{"compound": "Ta2CoZn2O8", "space_group": "C2/c", "method": "ML-r²SCAN+U", "remark": "without LO-TO splitting", "highest zone-center phonon [cm-1]": 836}
{"compound": "Hf2BiPrO7", "space_group": "Ima2", "method": "ML-DFT (r2SCAN)", "remark": "without LO-TO splitting", "highest zone-center phonon [cm-1]": 770}